Machine-learning estimates, not calculations

crystal & symmetry & system & functional & result \\
\hline
monoclinic HfO2 & P21/c & single F atom replacing O and substitutional La on the Hf site on neighbouring sites & ML-predicted HSE06 & binding energy (positive if they attract) (F_O(+1) + La_Hf(+1) → F_O–La_Hf(+2)) 0.18 eV \\
zircon (ZrSiO4) & - & Mg on the Si sublattice in the first coordination shell of an extra O atom between lattice sites & ML-estimated HSE06 & binding energy (positive if they attract) (Mg_Si(+1) + O_i(+1) → Mg_Si–O_i(+2)) 1.54 eV \\
zinc-blende SiGe & F-43m & B on Ge's site next to Cr on Si's site, an ordered alloy & estimated HSE06 & reaction energy gain for B_Ge(-1) + Cr_Si(0) → B_Ge–Cr_Si(-1) 0.13 eV \\
zinc-blende ZnS & F-43m & Li_Zn substitutional defect directly beside a single Se atom replacing S & ML-estimated HSE06 & charge-conserving binding energy for Li_Zn(-1) + Se_S(+1) + h⁺ → Li_Zn–Se_S(+1) 0.86 eV \\
wurtzite AlN & - & Fe_Al-Hf_Al pair & ML-HSE06 & complex binding energy, Fe_Al(-1) + Hf_Al(+1) → Fe_Al–Hf_Al(0) 0.87 eV \\
rutile TiO2 & - & Mg occupying one Ti site paired with Nb substituting for Ti at nearest-neighbour distance & ML-HSE06 & binding energy for all-neutral constituents 2.77 eV \\
ZnTe & F-43m & Zr on Zn's site next to interstitial Cr & estimated HSE06 & charge-neutral pair binding energy 0.49 eV \\
α-quartz SiO2 & - & nearest-neighbour configuration of a vacant Si site and the Be interstitial & estimated HSE06 & energy lowering upon pairing, v_Si(-1) + Be_i(+2) → v_Si–Be_i(+1) 4.95 eV \\
bixbyite In2O3 & Ia-3 & W on the In sublattice directly beside the Mn interstitial & ML-estimated HSE06 & defect-pair binding energy for W_In(+3) + Mn_i(+1) → W_In–Mn_i(+4) -0.92 eV \\
tetragonal GeO2 & - & La on the Ge site paired with an extra, interstitial K atom & surrogate HSE06 & reaction energy gain for La_Ge(0) + K_i(+1) → La_Ge–K_i(+1) 0.38 eV \\
ZB gallium monoarsenide & - & Mg-on-Ga substitution complexed with a vanadium interstitial & ML-predicted HSE06 & binding energy of the complex (positive if bound) for Mg$_{\mathrm{Ga}}$′ + vanadium$_{\mathrm{i}}^{••}$ ⇌ (Mg$_{\mathrm{Ga}}$–vanadium$_{\mathrm{i}}$)$^{•}$ 0.83 eV \\
CaF2 & Fm-3m & nearest-neighbor pair of Hf at a Ca site and B substituting for Ca & ML-estimated HSE06 & complex binding energy, B_Ca(-1) + Hf_Ca(-1) → B_Ca–Hf_Ca(-2) 1.43 eV \\